glassy tungsten scandium niobium oxide (W0.42Sc0.34Nb0.24O2.37) was studied in ML-r2SCAN (remark: a learned potential made the glass), where its static dielectric constant equals 14.1. Gallium on the magnesium site in Cl6Cs4Mg (space group R-3c) (at the defect's most favorable μ limit) was studied in ML-r2SCAN with HSE06 band edges (remark: further charges may be stable), where its formation energy with Fermi level in mid gap equals 0.36 eV. Within ML-vdW-DF-cx, CuTe3 (space group Im-3m) is found to have a formation energy of 0.02 eV/atom. Within ML-r2SCAN+rVV10, CuSe2 (010) deposited on AgCd2GaS4 (110) (remark: this method failed a lab check) is found to have a work of separation of 0.40 J/m². Within ML-r2SCAN+rVV10, glassy SiTiON (24.2 at.% Si, 16.2 at.% Ti, 17.3 at.% O and 42.3 at.% N) (remark: a learned potential made the glass) is found to have a density of 3.39 g/cm³. Fm-3m NaCl(100) on C2/m As2Te3(001) was studied in ML-r2SCAN+rVV10 with HSE06 band edges, where its valence offset (film less substrate) equals -2.82 eV. Within ML-r2SCAN+D3, glassy Ge-Sb-Te-Ga (31 at.% Sb, 18 at.% Te and 5 at.% Ga, balance Ge) (remark: a learned potential made the glass) is found to have a predicted gap without tail states of 1.06 eV. Within ML-r2SCAN+rVV10, NdSbTe4 (space group C2/m) is found to have a bulk modulus of 28.6 GPa.